Sr₇CuPt₂O₁₂ (C2, #5), neutral V_O, O-rich
functional: ML-r²SCAN
energy of formation: 2.74 eV

Cs₈Sb (I4/m, #87), neutral V_Cs, Cs-rich
functional: ML-r²SCAN
energy of formation: 0.71 eV